Machine-learning estimates, not calculations

romarchite (SnO), Be atom at an interstitial site beside substitutional In on the Sn sublattice
functional: surrogate HSE06
binding energy (positive if they attract) (In_Sn(-1) + Be_i(+2) → In_Sn–Be_i(+1)): 0.69 eV

baddeleyite-type HfO2, substitutional niobium on the hafnium site adjacent to an interstitial vanadium atom
functional: ML-estimated HSE06
pair binding energy (isolated defects minus complex) for Fermi energy at mid-gap: -0.33 eV

monoclinic ZrO2, single I atom replacing O and C occupying one O site on neighbouring sites
functional: estimated HSE06
charge-conserving binding energy for C_O(+2) + I_O(+1) → C_O–I_O(+3): 0.68 eV

InGaZnO4 (P2/m), Sc occupying one Zn site immediately neighbouring the Zn-on-O substitution, an ordered alloy
functional: ML-HSE06
fixed-charge binding energy for Sc_Zn(+1) + Zn_O(+2) → Sc_Zn–Zn_O(+3): -0.6 eV

β-Ga2O3, K atom occupying a Ga site next to a Ga interstitial
functional: ML-estimated HSE06
binding energy (positive if they attract) (K_Ga(-1) + Ga_i(+3) → K_Ga–Ga_i(+2)): 2.26 eV

zinc-blende GaAs, Cd on Ga's site next to Cl on As's site
functional: ML-estimated HSE06
binding energy (positive if they attract) (between neutral defects): 1.81 eV

zinc-blende GaP (F-43m), Mg atom occupying a Ga site paired with a Ga vacancy
functional: ML-predicted HSE06
reaction energy gain for Mg_Ga(-1) + v_Ga(0) + h⁺ → Mg_Ga–v_Ga(0): 1.03 eV

zinc-blende InP, single Ta atom replacing In and Se on the P sublattice on neighbouring sites
functional: estimated HSE06
pair binding energy for a Fermi level at mid-gap: -0.54 eV

wurtzite ZnO (P63mc), substitutional In on the Zn site and Ta substituting for Zn on neighbouring sites
functional: ML-HSE06
fixed-charge binding energy (q = +3): -0.86 eV

bixbyite In2O3, complex of N at an O site and a Co interstitial
functional: estimated HSE06
charge-conserving binding energy for N_O(0) + Co_i(+2) → N_O–Co_i(+2): 0.94 eV

alpha-quartz SiO2, Sc at a Si site paired with substitutional Zr on the Si sublattice
functional: ML-HSE06
binding energy (positive if they attract) (Sc_Si(+1) + Zr_Si(0) → Sc_Si–Zr_Si(+1)): 0.67 eV

rutile SnO2, substitutional Nb on the Sn sublattice paired with a Si atom occupying a Sn site
functional: ML-HSE06
energy lowering upon pairing, Nb_Sn(+1) + Si_Sn(+1) → Nb_Sn–Si_Sn(+2): -0.03 eV